Machine-learning estimates, not calculations

| crystal | space group | case | functional | migration barrier [eV] |
|---|---|---|---|---|
| Ge | Fd-3m | Ge-site Cr with an adjacent Ge vacancy [+1], diamond-cubic | ML-r2SCAN | 0.92 |